Surrogate-model predictions

compound & method & remark & work of separation [J/m²] \\
\hline
Pn-3m Ag2O(100) on P63mc GaN(10-10) & ML-estimated r2SCAN+rVV10 & - & 1.91 \\
Pnma CaSnO3(010) on Pnnm FeAs2(010) & ML-estimated r2SCAN+rVV10 & - & 1.44 \\
Cu$_{3}$Al(100) on a Ta(100) substrate & ML-estimated r2SCAN+rVV10 & - & 3.59 \\
MoP(10$\bar{1}$1) on a LiPd(10$\bar{1}$0) substrate & ML-estimated r2SCAN+rVV10 & - & 3.23 \\
TaN(10$\bar{1}$0) (P$\bar{6}$m2) on a CuFeO$_{2}$(01$\bar{1}$2) substrate & ML-estimated r2SCAN+rVV10 & this method failed a lab check: work of separation & 2.4 \\
FeP$_{2}$(101) on a LiF(100) substrate & ML-estimated r2SCAN+rVV10 & - & 0.36 \\
PrB$_{6}$(111) on a RbTmO$_{2}$(0001) substrate & ML-estimated r2SCAN+rVV10 & this method failed a lab check: work of separation & 0.4 \\
TaC(100) on a MgBe$_{2}$N$_{2}$(10$\bar{1}$1) substrate & ML-estimated r2SCAN+rVV10 & this method failed a lab check: work of separation & 0.72 \\